Formula, Symmetry, Case, Method, Remark, Result
Ca5Mg3 intermetallic, #123, -, ML-r²SCAN, -, bulk modulus 22.6 GPa
copper hafnium telluride (Cu2HfTe3), #12, "substitutional iridium on the copper site, Δμ at the growth limit of lowest defect ΔHf", ML-r2SCAN with HSE06 band edges, further charges may be stable, formation energy with Fermi level in mid gap 1.63 eV
trigonal CaCd2P2(10-11) on top of cubic Ge(111), -, -, ML-r2SCAN+rVV10, this method failed a lab check, work of separation 1.08 J/m²
RuPtRe2 intermetallic, #225, -, ML-r²SCAN, -, formation energy 0.03 eV/atom
Si0.78125Ge0.21875/AlAs0.5625P0.4375 on Ge(110), -, -, ML-HSE06 + spin-orbit coupling, this method failed a lab check, hole barrier from the first layer into the second 0.78 eV
hafnium gallium hydride (Hf3Ga2H3), #60, -, ML-r²SCAN, -, formation energy -0.51 eV/atom
amorphous Hf68Si19Ni13 oxide, -, -, ML-r2SCAN+rVV10, a learned potential made the glass, density 7.79 g/cm³
barium iridium selenide (BaIr4Se8), #12, "neutral iridium-site vacancy, Ir-rich conditions", ML-r2SCANh, -, formation energy 2.09 eV
cesium rubidium cadmium hydride (Cs2RbCdH5), #140, "(100) slab, from the bulk band edges", ML-HSE, -, ionization energy 4.20 eV
MnSc2Se4, C2/m, -, ML-r2SCAN+rVV10, -, mean linear thermal expansion at 300 K 12.5 ppm/K
amorphous Cu64Ti36 oxide, -, -, ML-r2SCAN+rVV10, a learned potential made the glass, Young's modulus 92 GPa
Hf3Ag5, P4/mmm, -, ML-r²SCAN, -, plasma frequency 3.48 eV
TiNbFe14, R-3m, -, ML-r²SCAN, -, formation energy -0.02 eV/atom
Ni5PtZn2 intermetallic, #11, -, ML-r²SCAN, -, formation energy -0.15 eV/atom
Pb(111) in contact with Mo-ended Mo2B(001), -, -, ML-r2SCAN+rVV10, this method failed a lab check, work of separation 2.60 J/m²
nickel calcium magnesium nitride (NiCaMg4N4), #164, -, ML-HSE, -, estimated band gap 1.76 eV
orthorhombic SrHfO3, #62, (010) slab, ML-r²SCAN, -, surface energy 1.31 J/m2
monoclinic LaTaO4(001) grown on tetragonal CuGaSe2(110), -, -, ML-r2SCAN+rVV10 with HSE06 band edges, -, valence offset (film less substrate) -2.96 eV
CuAl3Bi2S2, P-4m2, -, ML-r²SCAN, -, hole mass 0.45 m_e
orthorhombic Cs2P3(111) grown on trigonal Pd3P2S8(0001), -, -, ML-r2SCAN+rVV10 with HSE06 band edges, -, valence offset (film less substrate) 2.04 eV
kesterite Ag2CdSnS4, -, -, ML-r²SCAN, -, formation energy -0.46 eV/atom
Ba5Ga2Al intermetallic, #127, -, ML-r²SCAN, -, plasma frequency 1.76 eV
Sr5Ni2, C2/c, -, ML-r²SCAN, -, formation energy 0.08 eV/atom
strontium cobalt antimonide (Sr2Co2Sb), #15, "neutral strontium-site vacancy, Sr-rich conditions", ML-r²SCAN, -, formation energy 1.54 eV